Crystal & Symmetry & Theory & Result \\
\hline
tetragonal Nb$_5$Mg$_3$Ca & I4mm, #107 & ML-r²SCAN & plasma frequency 3.43 eV \\
monoclinic Rh$_2$In$_4$Ba$_3$ & C2/m, #12 & ML-r²SCAN+rVV10 & plasma frequency 2.65 eV \\
monoclinic InBaGe$_2$S$_6$ & C2/c, #15 & ML-r²SCAN+rVV10 & plasma frequency 1.64 eV \\
orthorhombic NiCo$_3$Cr$_2$Ti$_4$As$_6$ & Fmmm, #69 & ML-r²SCAN & plasma frequency 1.61 eV \\
Ta3PdCu & I4mm & ML-r²SCAN & plasma frequency 4.31 eV \\
monoclinic La$_4$Zr$_5$Si$_3$Pd$_8$ & P2/m, #10 & ML-r²SCAN & plasma frequency 2.17 eV \\
monoclinic Rh$_3$ZrMg$_2$ & P2$_1$/c, #14 & ML-r²SCAN & plasma frequency 4.06 eV \\
YMn9Si4 & I4/mcm & ML-r²SCAN & plasma frequency 1.57 eV \\
rhombohedral Al$_4$Zn & R-3m, #166 & ML-r²SCAN & intraband plasma energy at the r2SCAN level 9.91 eV \\
Al2Ni4Pt4WAu6 & R-3m & ML-r²SCAN & plasma frequency 3.76 eV \\
monoclinic PdCo$_2$Se$_4$ & Cm, #8 & ML-r²SCAN & plasma frequency 2.74 eV \\
orthorhombic Sn$_{21}$Ga$_3$Zn$_{14}$AlO$_{21}$ & Cmcm, #63 & ML-r²SCAN & plasma frequency 2.01 eV \\